Machine-learning estimates, not calculations

{"formula": "diamond cubic Si", "sg": "Fd-3m", "case": "complex of Sb on the Si site and a Cr atom at an interstitial site", "xc": "ML-HSE06", "remark": "shallow levels aren't counted", "+2/+1 level below the conduction band minimum [eV]": 0.44}
{"formula": "hexagonal La2O3", "case": "interstitial K next to interstitial O", "xc": "ML-predicted HSE06", "binding energy with the Fermi level at mid-gap [eV]": 0.71}
{"formula": "C", "sg": "Fd-3m", "case": "interstitial barium diffusion, diamond-cubic, charge +2", "xc": "estimated r2SCAN", "kinetic barrier to long-range diffusion [eV]": 2.97}
{"formula": "wurtzite AlN", "case": "calcium replacing an aluminum atom paired with iron at an aluminum site", "xc": "ML-HSE06", "complex binding energy for total charge 0 [eV]": 0.44}
{"formula": "HfSiO4", "case": "Ar on interstitial sites with charge 0, zircon-type", "xc": "ML-estimated r2SCAN", "migration barrier [eV]": 0.19}
{"formula": "Cu2O", "sg": "Pn-3m", "case": "one Ni atom in an interstitial position immediately neighbouring Ge on the Cu sublattice", "xc": "estimated HSE06", "binding energy for E_F pinned at the valence band's top [eV]": -0.67}
{"formula": "rutile TiO2", "case": "In(i) in the +1 charge state", "xc": "surrogate HSE06", "migration barrier [eV]": 1.07}
{"formula": "ZB GaAs", "case": "Cd_Ga-C_i pair", "xc": "surrogate HSE06", "charge-conserving binding energy for Cd_Ga(-1) + C_i(+1) → Cd_Ga–C_i(0) [eV]": 0.63}
{"formula": "monoclinic HfO2", "case": "one N atom in an interstitial position immediately neighbouring a single Ca atom replacing Hf", "xc": "ML-predicted HSE06", "pair binding energy (Ca_Hf(0) + N_i(+3) → Ca_Hf–N_i(+3)) [eV]": 1.04}
{"formula": "Si3N4", "case": "+3 state of Ga_i, β-phase", "xc": "ML-predicted r2SCAN", "migration energy [eV]": 0.1}
{"formula": "β-Ga2O3", "case": "substitutional Sr on the Ga site and the O_i defect side by side", "xc": "estimated HSE06", "remark": "shallow levels aren't counted", "E(0/-1) − E_VBM [eV]": 2}
{"formula": "HfZrO4", "sg": "Pc", "case": "Cd on Zr's site next to Mn on Zr's site, an ordered alloy", "xc": "ML-estimated HSE06", "energy gain upon Cd_Zr(-2) + Mn_Zr(-2) → Cd_Zr–Mn_Zr(-4) [eV]": -0.44}
{"formula": "zinc-blende gallium monophosphide", "sg": "F-43m", "case": "migration of the vanadium interstitial, 3+ charge state", "xc": "ML-HSE", "migration barrier [eV]": 1.48}
{"formula": "zinc-blende ZnS", "case": "As_i(-1)", "xc": "ML-r2SCAN", "migration barrier [eV]": 0.78}
{"formula": "monoclinic ZrO2", "sg": "P21/c", "case": "single Se atom replacing O and Ge on the Zr sublattice on neighbouring sites", "xc": "ML-predicted HSE06", "remark": "shallow levels aren't counted", "+2/0 level relative to the VBM [eV]": 1.71}
{"formula": "tetragonal rutile SnO2", "case": "Ba on Sn's site next to interstitial Na", "xc": "surrogate HSE06", "remark": "shallow levels aren't counted", "transition level above valence band (+2/+1) [eV]": 0.08}
{"formula": "α-quartz GeO2", "sg": "P3121", "case": "F on the O sublattice directly beside one Mg atom in place of a host Ge atom", "xc": "ML-estimated HSE06", "remark": "shallow levels aren't counted", "ε(+1/0) above the valence band maximum [eV]": 1.83}
{"formula": "ZnSe", "sg": "F-43m", "case": "interstitial Be atom in the +2 charge state, zinc-blende", "xc": "ML-estimated r2SCAN", "long-range migration barrier [eV]": 0.72}
{"formula": "4H-silicon carbide", "sg": "P6₃mc", "case": "vanadium interstitial defect paired with antimony on the silicon site", "xc": "estimated DFT-HSE06", "binding energy (positive if they attract) (Sb_Si(+1) + vanadium_i(+1) → Sb_Si–vanadium_i(+2)) [eV]": -0.25}
{"formula": "hexagonal GaN", "case": "vacancy on the N sublattice as a nearest neighbour of the Ga_i defect", "xc": "estimated HSE06", "remark": "shallow levels aren't counted", "ε(+3/+2) above the valence band maximum [eV]": 1.19}
{"formula": "wurtzite ZnO", "case": "Sc on Zn's site next to a vacancy of Zn", "xc": "ML-estimated HSE06", "remark": "shallow levels aren't counted", "transition level above valence band (+1/0) [eV]": 0.31}
{"formula": "2H-WS2", "case": "nearest-neighbor pair of interstitial Ni and a Be atom at an interstitial site", "xc": "ML-HSE06", "complex binding energy for total charge 0 [eV]": 0.37}
{"formula": "crystalline InGaZnO4, with Ga and Zn ordered in rows", "case": "1NN complex of substitutional Al on the In site with the O_i defect", "xc": "estimated HSE06", "charge-neutral pair binding energy [eV]": 0.4}
{"formula": "sinoite (Si2N2O)", "case": "Cu on Si's site next to Ga on Si's site", "xc": "ML-HSE06", "neutral binding energy [eV]": 0.57}
{"formula": "rock-salt MgO", "case": "Hf substituting for Mg as a nearest neighbour of the Re_Mg substitutional defect", "xc": "surrogate HSE06", "energy gain upon Hf_Mg(+2) + Re_Mg(0) → Hf_Mg–Re_Mg(+2) [eV]": 0.31}
{"formula": "cubic Sc2O3", "sg": "Ia-3", "case": "nearest-neighbor pair of Cu substituting for Sc and Al on the Sc site", "xc": "surrogate HSE06", "remark": "shallow levels aren't counted", "position of the +2/+1 level above the VBM [eV]": 0.31}
{"formula": "quartz (SiO2)", "sg": "P3221", "case": "Hf_Si-Be_i complex", "xc": "surrogate HSE06", "neutral binding energy [eV]": 0.61}
{"formula": "α-Al2O3", "case": "Sb_Al-O_i pair", "xc": "ML-HSE06", "remark": "shallow levels aren't counted", "transition level below conduction band (+2/0) [eV]": 5.19}
{"formula": "zinc-blende BN", "case": "S substituting for N next to Zn substituting for B", "xc": "ML-HSE06", "remark": "shallow levels aren't counted", "+1/0 ionization level above the VBM [eV]": 0.44}
{"formula": "NiSi2", "sg": "Fm-3m", "case": "Ag migration by the vacancy mechanism, fluorite-type, on Ni's site, paired with a vacancy of Ni", "xc": "ML-estimated r2SCAN", "activation energy for migration [eV]": 3.45}
{"formula": "zinc-blende CdTe", "case": "nearest-neighbor pair of a Cd vacancy and substitutional Ag on the Cd sublattice", "xc": "surrogate HSE06", "binding energy (positive if they attract) (Fermi level at the valence band's top) [eV]": 0.37}
{"formula": "germanium", "case": "one B atom in place of a host Ge atom adjacent to the N_i defect", "xc": "surrogate HSE06", "complex binding energy for total charge 0 [eV]": 1.07}